- amorphous La65Mg15Zr14Hf6 oxide: ML-r2SCAN+rVV10 (remark: a learned potential made the glass) formation energy E_f -3.60 eV per atom
- Hf (0001) on a cubic PbTiO3 (100) substrate: ML-r2SCAN+rVV10 (remark: this method failed a lab check) separation work 3.38 J/m2
- CsZrCl3 (space group C2/c): ML-r2SCAN+U+rVV10 average electron effective mass 6.3 m_0
- Sr4CdO5 (space group I4/m), temperature: 300: ML-r2SCAN+rVV10 lattice contribution to the thermal conductivity at room temperature (directional average, single isotope per element, r2SCAN + BTE) 4.5 W/m-K